K9Mg2Zr4Hg12 in P21, (011) surface by ML-r2SCAN+rVV10 → surface energy per unit area 0.45 J/m²
BaMn2PN in Cmcm, (023) surface by ML-r2SCAN+rVV10 → surface energy per unit area 1.08 J/m²
(10-11)-oriented MgGa2H8 surface in No. 186 by ML-r2SCAN+rVV10 → surface energy per unit area 0.20 J/m²
(010)-oriented CuAuSb2 surface in No. 38 by ML-DFT (r2SCAN) → surface energy per unit area 0.43 J/m²